A machine-learned model estimated all of the following values to approximate the stated functional; they are not calculations or measurements. Some random noise has been added.

The ML-predicted r2SCAN result for the dopant segregation energy of one Zn atom in an interstitial position at an interface site in the W/Ge(111) stack (remark: an idealized interface) is -1.81 eV.
Note that the ML-predicted r2SCAN interfacial dopant segregation energy for an interface between amorphous HfSiO4 and Si(001) containing P at a site normally held by Si (remark: an idealized interface; a learned potential made the glass) is -0.7 eV.
The short answer is that the ML-predicted r2SCAN best-site segregation energy for the LaGe (relaxed from COD 7222537)/Si(111) heterointerface hosting Sc at an interstitial site (remark: an idealized interface) is about -1.89 eV.
Within ML-predicted r2SCAN, the segregation energy for N on the Si sublattice at the interface between NiGe and SiGe(110) (remark: an idealized interface) comes to -1.80 eV.
Note that the ML-predicted r2SCAN segregation energy (final minus initial energy as the dopant leaves the semiconductor interior for the best interface site) for the Bi-on-Si substitution at an interface site in the YZn3/Si(110) stack (remark: an idealized interface) is -1.2 eV.
The short answer is that the ML-predicted r2SCAN solute segregation energy (energy with the dopant at its preferred interface site less that with it in the semiconductor) for Ga at a site normally held by Si at the interface of YIn (relaxed from COD 1539397) on Si(111) (remark: an idealized interface) is -1.1 eV.
The short answer is that the ML-predicted r2SCAN segregation energy (final minus initial energy as the dopant leaves the semiconductor interior for the best interface site) for an extra Na atom between lattice sites placed at the EuSi2-on-Ge(110) interface (remark: an idealized interface) is -1.9 eV.
ML-predicted r2SCAN | Be on a host lattice site where Lu3Si5 (AlB2 type with ordered vacancies) meets Ge(001) (remark: an idealized interface) | interface segregation energy | -1.6 eV
In the case of the In_Si substitutional defect at an interface site in the ScGe/Si(001) stack (remark: an idealized interface), the segregation energy (dopant energy at the best interface site minus that inside the semiconductor) from ML-predicted r2SCAN is about -1.04 eV.
Turning to an extra Au atom between lattice sites sitting between the NbGe2 film and the Ge(110) surface (remark: an idealized interface), the ML-predicted r2SCAN dopant segregation energy amounts to -2.8 eV.
Result for an interstitial Nb atom at the plane of contact between W and SiGe(001) (remark: an idealized interface), ML-predicted r2SCAN level, dopant segregation energy (positive if the dopant prefers the semiconductor interior to every interface site): about -2.8 eV.
In ML-predicted r2SCAN, the interfacial segregation energy (energy at the preferred interface site, taking the semiconductor interior as zero) associated with an extra N atom between lattice sites at the interface that Si(111) forms with LaSe (remark: an idealized interface) is -2.75 eV.
